crystal, space group, functional, remark, result
orthorhombic Cs2NbAg4AsSe6S2, Ama2, ML-G0W0 with spin-orbit coupling, -, predicted band-gap energy 2.27 eV
trigonal Lu3Al5Co(02-21) surface, P-3m1, ML-r²SCAN, -, E_surf 1.53 J/m2
orthorhombic ordered Cs0.2Li0.8Cl, Immm, ML-r²SCAN+rVV10, -, effective mass of a hole (m*_h) 2.04 m_0
"amorphous Al2O3 with a crystalline NbYC2 overlayer, with 2 O/nm² at the interface", -, ML-r²SCAN, a learned potential made the glass; this method failed a lab check, effective workfunction Φ_eff 3.49 eV